Bi5Y9O5 (001) surface [P4/n, #85] | ML-DFT (r2SCAN) | work function: 3.20 eV
TiCu2S4 (001) surface [Imma, #74] | ML-DFT (r2SCAN) | work function: 5.92 eV
Zn8CoLi2 (101) surface [P4/mmm, #123] | ML-DFT (r2SCAN) | work function: 3.63 eV
TaZrGe2 (112) surface [P4/nmm, #129] | ML-DFT (r2SCAN) | work function: 4.25 eV
Ag4S3 (11-20) surface [R-3m, #166] | ML-DFT (PBEsol) | work function: 5.38 eV
AuCdSi2 [Pnma], (410) surface | ML-r2SCAN+rVV10 | work function: 4.58 eV
Ba6In2Cu3Te15Pb4 (101) surface [P1, #1] | ML-r2SCAN+rVV10 | work function: 4.79 eV
Ga4In2Ni (110) surface [Fmmm, #69] | ML-DFT (r2SCAN) | work function: 4.17 eV
Mg3Mn (213) surface [I4/mmm, #139] | ML-DFT (r2SCAN) | work function: 3.70 eV
Ba9S2Sb (10-11) surface [P-3c1, #165] | ML-DFT (r2SCAN) | work function: 2.23 eV
CrAgAu8 [C2/c], (10-1) surface | ML-DFT (r2SCAN) | work function: 4.85 eV
Co4In [P-1], (100) surface | ML-RPBE | work function: 4.22 eV
SnPtBi6 [P4/mmm], (101) surface | ML-DFT (r2SCAN) | work function: 4.08 eV
TcTiSi2 (102) surface [P4/nmm, #129] | ML-r2SCAN+rVV10 | work function: 4.51 eV
CoNiSi4 [R-3m], (0001) surface | ML-DFT (r2SCAN) | work function: 4.98 eV
Zr5TaC6 [C2/c], (100) surface | ML-DFT (r2SCAN) | work function: 3.73 eV
Ca (10-11) surface [P6/mmm, #191] | ML-DFT (r2SCAN) | work function: 2.84 eV
BiTi (110) surface [Pmn21, #31] | ML-DFT (r2SCAN) | work function: 4.37 eV
WAu2Si (130) surface [Cmcm, #63] | ML-DFT (r2SCAN) | work function: 4.91 eV
ScSi2 (0001) surface [P6222, #180] | ML-DFT (r2SCAN) | work function: 3.66 eV
HfTi2N4 [Cmcm], (170) surface | ML-r2SCAN+rVV10 | work function: 5.59 eV
Al2Ba3C3 (001) surface [P1, #1] | ML-DFT (PBEsol) | work function: 2.34 eV
GaFeGe2 (0001) surface [P-3m1, #164] | ML-DFT (PBEsol) | work function: 4.65 eV
YZr3N (011) surface [Cmcm, #63] | ML-DFT (r2SCAN) | work function: 3.45 eV
Rh2YbGe2 (100) surface [I4/mmm, #139] | ML-DFT (r2SCAN) | work function: 4.12 eV
YFe2Sb11Te2Ir8 (10-11) surface [R-3m, #166] | ML-DFT (r2SCAN) | work function: 4.55 eV
Ir3HgGaMg (10-1) surface [Pm, #6] | ML-DFT (r2SCAN) | work function: 4.41 eV
LaRu2AsP [I4mm], (100) surface | ML-DFT (r2SCAN) | work function: 3.88 eV
ordered ZrSb0.5P0.5 (10-14) surface [R-3m, #166] | ML-DFT (PBEsol) | work function: 3.96 eV
Nb4TaC4 (310) surface [I4/m, #87] | ML-DFT (r2SCAN) | work function: 3.74 eV
PdTa3GeSi4 (118) surface [I41/amd, #141] | ML-DFT (r2SCAN) | work function: 4.51 eV
HgY3Se (103) surface [Pnma, #62] | ML-DFT (r2SCAN) | work function: 3.20 eV